Estimated by a model fitted to DFT

When an anti-ThCr2Si2-type Gd₂BiO₂(101)/tetragonal TiGa₃(001) stack is calculated with ML-r2SCAN+rVV10, the work of separation is 1.71 J/m².

When a hexagonal Ru(0001)/orthorhombic Cr₃C₂(001) stack is calculated with ML-r2SCAN+rVV10, the work of separation is 5.31 J/m².

We ran ML-r2SCAN+rVV10 on a tetragonal KAgO(110)/tetragonal BaMoO₄(101) stack and found that its work of separation is 0.72 J/m².

We ran ML-r2SCAN+rVV10 on a hexagonal LiPd(101̄0)/orthorhombic Ca₂SiO₄(100) stack (remark: this method failed a lab check: work of separation) and found that its work of separation is 1.32 J/m².

When a TaN(101̄0) (P6̄m2)/CsCl-type YbIn(111) stack is calculated with ML-r2SCAN+rVV10, the work of separation is 1.67 J/m².

When a cubic BaMoO₃(110)/tetragonal Sn(110) stack is calculated with ML-r2SCAN+rVV10, the work of separation is 0.95 J/m².

When a body-centered tetragonal In(101)/B2 ErMg(110) stack is calculated with ML-r2SCAN+rVV10, the work of separation is 2.05 J/m².

When a C15 YPt₂(110)/bcc V(110) stack is calculated with ML-r2SCAN+rVV10, the work of separation is 4.53 J/m².

When the CuPd(110)/rock salt-type TaN(110) interface is calculated with ML-r2SCAN+rVV10 (remark: this method has passed no lab check, and failed one on pairs that react), the work of separation is 3.8 J/m².

When a monoclinic MgWO₄(110)/monoclinic BaBiO₃(101̄) stack is calculated with ML-r2SCAN+rVV10, the work of separation is 1.14 J/m².

When a body-centered tetragonal In(101)/cubic PbS(111) stack is calculated with ML-r2SCAN+rVV10 (remark: this method failed a lab check: work of separation), the work of separation is 0.62 J/m².

When a hexagonal Pt₂Ge(101̄0)/ε-Cu₁₅Si₄(100) stack is calculated with ML-r2SCAN+rVV10, the work of separation is 3.16 J/m².

We ran ML-r2SCAN+rVV10 on a hexagonal Co(101̄0)/cubic Nb₃Sn(110) stack and found that its work of separation is 4.21 J/m².

When a fcc Ag(110)/L21 Co₂FeAl(111) stack is calculated with ML-r2SCAN+rVV10, the work of separation is 2.72 J/m².

We ran ML-r2SCAN+rVV10 on a hexagonal WN(0001)/tetragonal NbAs(001) stack and found that its work of separation is 5.48 J/m².

When a cubic YIr₂(100)/tetragonal MgSiAs₂(101) stack is calculated with ML-r2SCAN+rVV10 (remark: this method failed a lab check: work of separation), the work of separation is 2.52 J/m².

When F-43m BeSe(110) on Pna21 MgSiN2(010) is calculated with ML-r2SCAN+rVV10, the work of separation is 0.87 J/m².

When F-43m SiGe(110) on Pn-3m SiC2N4(110) is calculated with ML-r2SCAN+rVV10, the work of separation is 0.67 J/m².

When an orthorhombic LaOS(110)/cubic YN(100) stack is calculated with ML-r2SCAN+rVV10, the work of separation is 0.88 J/m².

When a rhombohedral IrF₃(101̄4)/cubic PbSe(110) stack is calculated with ML-r2SCAN+rVV10, the work of separation is 1.83 J/m².

We ran ML-r2SCAN+rVV10 on the Sb(0001)/Pd₂Si(101̄1) interface (remark: this method has passed no lab check, and failed one on pairs that react) and found that its work of separation is 1.18 J/m².

When a monoclinic HfSe₃(001)/cubic Na₂S(110) stack is calculated with ML-r2SCAN+rVV10, the work of separation is 0.34 J/m².

We ran ML-r2SCAN+rVV10 on a monoclinic LaTaO₄(100)/perovskite YScO₃(001) stack and found that its work of separation is 1.76 J/m².

We ran ML-r2SCAN+rVV10 on a bcc W(110)/rhombohedral AgScO₂(011̄2) stack (remark: this method failed a lab check: work of separation) and found that its work of separation is 2.42 J/m².